According to ML-DFT (r2SCAN), Pd4IrNi4 in I4/mmm, no. 139 has a formation enthalpy of 0.1 eV per atom. According to ML-DFT (r2SCAN), RuIr2Co3TiY in Cc, no. 9 has a formation enthalpy of -0.3 eV per atom. According to ML-r2SCAN+rVV10, NiCa2Te3 in Immm, no. 71 has a formation enthalpy of -1.2 eV per atom. According to ML-r2SCAN+rVV10, Bi4Pd3OsZr4 in P-43m, no. 215 has a formation enthalpy of -0.6 eV per atom. At the ML-DFT (r2SCAN) level, AlPtRhHf in I-4m2, no. 119 shows a formation enthalpy of -1.1 eV per atom. According to ML-DFT (r2SCAN), Ga4Au3Ca in P4/mmm, no. 123 has a formation enthalpy of -0.4 eV per atom. At the ML-DFT (r2SCAN) level, SnPbZrGe in Cmcm, no. 63 shows a formation enthalpy of -0.3 eV per atom. At the ML-r2SCAN+rVV10 level, AcHPo in Cmcm, no. 63 shows a formation enthalpy of -1.3 eV per atom. According to ML-r2SCAN+U+rVV10, SnAsCO5 in C2/m, no. 12 has a formation enthalpy of -1.4 eV per atom. At the ML-r2SCAN+rVV10 level, IrMo2NiHo6S6 in P-62m, no. 189 shows a formation enthalpy of -1.6 eV per atom. At the ML-r2SCAN+rVV10 level, PaI4Br in I4/m, no. 87 shows a formation enthalpy of -1.1 eV per atom. At the ML-DFT (r2SCAN) level, SnAlIr2Hf2MgLi in R3m, no. 160 shows a formation enthalpy of -0.8 eV per atom. According to ML-r2SCAN+rVV10, Ga38S33 in P-4m2, no. 115 has a formation enthalpy of -0.7 eV per atom. At the ML-DFT (r2SCAN) level, In13Al3Sr9Ge12 in Pm, no. 6 shows a formation enthalpy of -0.4 eV per atom. At the ML-DFT (r2SCAN) level, Be2Ni3Fe in P4/mmm, no. 123 shows a formation enthalpy of -0.3 eV per atom. According to ML-DFT (r2SCAN), ordered Cd3In2Se4.5S1.5 in C2, no. 5 has a formation enthalpy of -0.8 eV per atom. According to ML-DFT (r2SCAN), Ba3Mg2Rh in Cmmm has a formation enthalpy of -0.1 eV per atom. At the ML-PBE0 level, ZrCu2O5 in P21/c, no. 14 shows a formation enthalpy of -1.6 eV per atom. According to ML-hybrid DFT (HSE06), Sr2YNbO6 in C2/m has a formation enthalpy of -3.2 eV per atom. At the ML-OFR2 level, Rh6Ni7ZrMg3 in R3m, no. 160 shows a formation enthalpy of -0.3 eV per atom. According to ML-DFT (r2SCAN), Ta3Zn2In in C2/m has a formation enthalpy of 0.0 eV per atom. At the ML-DFT (r2SCAN) level, RhNiYP2 in I-4m2, no. 119 shows a formation enthalpy of -1.1 eV per atom. According to ML-DFT (r2SCAN), dipotassium ditelluride in Cm, no. 8 has a formation enthalpy of -1.0 eV per atom. At the ML-DFT (r2SCAN) level, CoTcB in Pnma, no. 62 shows a formation enthalpy of -0.2 eV per atom.